triclinic Ba8InRh7F40 (P-1)
functional: ML-r²SCAN
hole effective mass m_h*: 35 m0

Cu2O3 (Fd-3m)
functional: ML-r²SCAN
hole effective mass m_h*: 2.51 m0

monoclinic barium yttrium niobate (C2/m)
functional: ML-r²SCAN
hole effective mass m_h*: 2.78 m0

tetragonal Sb2O2(SO3) (P-42c)
functional: ML-r²SCAN
hole effective mass m_h*: 2.35 m0

monoclinic GdCoB5O10 (P2_1/c)
functional: ML-r²SCAN+U
hole effective mass m_h*: 21.2 m0

triclinic S4I2O15 (P1)
functional: ML-r²SCAN+rVV10
hole effective mass m_h*: 8.8 m0

orthorhombic Mo2Ge2O7 (Pmma)
functional: ML-r²SCAN+U
hole effective mass m_h*: 4.7 m0

ZnNiSb2O5 (P21/c)
functional: ML-r²SCAN+U
hole effective mass m_h*: 4.0 m0

orthorhombic rubidium hexafluorophosphate (Ima2)
functional: ML-r²SCAN
hole effective mass m_h*: 17.0 m0

cubic Ag2CeSO6 (Fm-3m)
functional: ML-r²SCAN
hole effective mass m_h*: 2.27 m0

triclinic InAs3O6 (P-1)
functional: ML-r²SCAN
hole effective mass m_h*: 2.90 m0

monoclinic Ag3TiCe2Se6 (C2/m)
functional: ML-r²SCAN
hole effective mass m_h*: 7.5 m0

rhombohedral CdAlSbTe (R3m)
functional: ML-r²SCAN+rVV10, averaged at 300 K
average hole effective mass: 0.43 m0

trigonal LaAg(SeO4)2 (P-3m1)
functional: ML-r²SCAN
hole effective mass m_h*: 9.7 m0

rhombohedral LaTl3As6S24 (R-3)
functional: ML-HSE06 with spin-orbit coupling where it matters, averaged at 300 K, over all directions
HSE06 mean hole effective mass m_h*: 3.8 m0

triclinic Cs2Rb2HgB6H10 (P1)
functional: ML-r²SCAN
hole effective mass m_h*: 4.2 m0